Estimates from a network trained on simulations for real and hypothetical materials.

When AgKF$_{6}$(11$\bar{2}$0) [R$\bar{3}$m] is calculated with ML-r²SCAN, the mean tensile surface stress (τ$_{11}$ + τ$_{22}$)/2 is 0.3 N/m.
We ran ML-r²SCAN on Zn$_{2}$W$_{15}$V$_{2}$ [P4/mmm] and found that its site magnetic moment (max.) is 0.6 μ_B.